These calculated values have been blurred a little, so none is exact

Task: estimate the approximate HSE result for Sc on Hf's site next to Sr on Hf's site in HfO2 (Pca21).
Answer: binding energy (positive if they attract) (Sc_Hf(0) + Sr_Hf(0) → Sc_Hf–Sr_Hf(0)) 1.01 eV

Task: estimate the approximate HSE result for a pair made of interstitial F and substitutional B in diamond cubic Si (Fd-3m).
Answer: binding energy (positive if they attract) (between neutral defects) 1.83 eV

Q: What does approximate HSE give for a pair made of a N-for-O substitution and a C-for-Al substitution in α-Al2O3 (remark: C_Al–N_O(-6) can rearrange into a lower defect; C_Al–N_O(-6) has rearranged away from the named sites; some electrons of C_Al–N_O(-6) may be the host's own; C_Al–N_O(-6) may not be converged; the host may rearrange around C_Al–N_O(-6); the host may rearrange around C_Al(-3))?
A: The binding energy (positive if they attract) (Fermi level at the conduction band's bottom) is -0.19 eV.

Q: What does approximate HSE give for a pair made of a Mg-for-Zr substitution and a Ga-for-Zr substitution in baddeleyite (ZrO2)?
A: The binding energy (positive if they attract) (Fermi level at the conduction band's bottom) is 0.08 eV.